Rough figures, taken from calculations and perturbed at random

1. low quartz (SiO2), oxygen-site fluorine paired with a vacant silicon site: approximate HSE06 hybrid DFT transition level ε(-/2-) measured from the VBM 4.81 eV
2. hafnon (HfSiO4), oxygen-site fluorine paired with hafnium-site titanium: approximate HSE06 hybrid DFT transition level ε(+/0) measured from the VBM 2.62 eV
3. monoclinic HfO2 [P21/c], S on O's site next to W on Hf's site: approximate HSE06 hybrid DFT (remark: some electrons of S_O–W_Hf(-3) may be the host's own; some electrons of S_O–W_Hf(-4) may be the host's own; a level of S_O–W_Hf may be missing) transition level ε(3-/4-) measured from the VBM 4.92 eV
4. diamond cubic Si [Fd-3m], Sn on Si's site next to a vacancy of Si: approximate HSE06 hybrid DFT transition level ε(+/0) measured from the VBM 0.17 eV
5. theta-Al2O3, aluminum-site magnesium paired with a vacant aluminum site: approximate HSE06 hybrid DFT (remark: Mg_Al–v_Al(-3) may not be converged; Mg_Al–v_Al(-4) may not be converged; Mg_Al–v_Al can rearrange into a lower defect) transition level ε(3-/4-) measured from the VBM 2.69 eV
6. monoclinic ZrO2 [P21/c], zirconium-site hafnium paired with zirconium-site yttrium: approximate HSE06 hybrid DFT transition level ε(0/-) measured from the VBM 0.75 eV
7. beta-Si3N4, silicon-site magnesium paired with silicon on the nitrogen site: approximate HSE06 hybrid DFT transition level ε(2-/3-) measured from the VBM 4.43 eV
8. 4H-SiC, silicon-site germanium paired with carbon-site oxygen: approximate HSE06 hybrid DFT transition level ε(2+/+) measured from the VBM 1.92 eV
9. InGaZnO4 [P2/m], Mg on Zn's site next to a vacancy of O, an ordered alloy: approximate HSE06 hybrid DFT transition level ε(2+/0) measured from the VBM 2.67 eV
10. MgO, magnesium-site boron: approximate HSE06 hybrid DFT (remark: some electrons of B_Mg(-2) may be the host's own) transition level ε(-/2-) measured from the VBM 6.29 eV
11. tetragonal SrTiO3, titanium-site magnesium paired with strontium-site sodium: approximate HSE06 hybrid DFT (remark: sensitive to the host's soft mode; the perfect host can distort, which the reference lacks; the host may rearrange around Mg_Ti–Na_Sr(0); the host may rearrange around Mg_Ti–Na_Sr(-1)) transition level ε(0/-) measured from the VBM 0.3 eV
12. BN [F-43m], boron-site beryllium paired with nitrogen-site carbon: approximate HSE06 hybrid DFT transition level ε(-/2-) measured from the VBM 3.96 eV
13. AlN, aluminum-site calcium paired with aluminum-site yttrium: approximate HSE06 hybrid DFT transition level ε(+/0) measured from the VBM 0.93 eV
14. β-Ga2O3, oxygen-site carbon paired with gallium-site iron: approximate HSE06 hybrid DFT transition level ε(+/0) measured from the VBM 2.68 eV
15. 2H-WSe2 [P63/mmc], Re on W's site next to a vacancy of W: approximate HSE06 hybrid DFT (remark: at or just beyond a band edge in HSE06) transition level ε(2-/3-) measured from the VBM 0.91 eV
16. hexagonal La2O3 [P-3m1], Si on La's site next to Si on La's site: approximate HSE06 hybrid DFT transition level ε(2+/0) measured from the VBM 4.45 eV
17. C [Fd-3m], tin on a lattice site paired with a carbon vacancy: approximate HSE06 hybrid DFT transition level ε(0/-) measured from the VBM 1.79 eV
18. rutile SnO2, tin-site antimony paired with tin-site zinc: approximate HSE06 hybrid DFT transition level ε(2+/+) measured from the VBM 0.6 eV
19. sinoite (Si2N2O), oxygen-site fluorine paired with a vacant oxygen site: approximate HSE06 hybrid DFT transition level ε(3+/+) measured from the VBM 0.88 eV
20. HfZrO4 [Pc], oxygen-site nitrogen paired with oxygen-site nitrogen, chemically ordered alloy: approximate HSE06 hybrid DFT transition level ε(3+/2+) measured from the VBM 1.5 eV
21. InP, vacant indium site: approximate HSE06 hybrid DFT (remark: v_In(0) can rearrange into a lower defect; the host may rearrange around v_In(0); v_In can rearrange into a lower defect) transition level ε(0/-) measured from the VBM 0.8 eV
22. GaN, gallium-site cadmium paired with nitrogen-site phosphorus: approximate HSE06 hybrid DFT (remark: Cd_Ga–P_N(+4) can rearrange into a lower defect; Cd_Ga–P_N(+4) may not be converged; Cd_Ga–P_N can rearrange into a lower defect) transition level ε(4+/0) measured from the VBM 0.37 eV
23. 2H-MoS2 [P63/mmc], vacant molybdenum site paired with a vacant sulfur site: approximate HSE06 hybrid DFT (remark: a lower state of v_Mo–v_S(-1) may be missing) transition level ε(-/2-) measured from the VBM 0.72 eV
24. rhombohedral LaAlO3 [R-3c], oxygen-site nitrogen paired with a vacant lanthanum site: approximate HSE06 hybrid DFT transition level ε(3-/4-) measured from the VBM 2.06 eV